Surrogate-model predictions

Q: What does ML-predicted r2SCAN+rVV10 give for Fd-3m LaRu2(111) on Pm-3m PrMg(110)?
A: The ideal work of separation is 2.25 J/m².

Q: What does ML-predicted r2SCAN+rVV10 give for R-3c InF3(10-14) covered by C2/m NbSb2(001) (remark: this method failed a lab check: work of separation)?
A: The ideal work of separation is 2.09 J/m².

Task: estimate the ML-predicted r2SCAN+rVV10 result for F-43m BN(110) on I-43d Sc4C3(110).
Answer: ideal work of separation 2.15 J/m²

Task: estimate the ML-predicted r2SCAN+rVV10 result for P63mc CdS(10-10) covered by Cmcm BaPdS2(010).
Answer: ideal work of separation 0.66 J/m²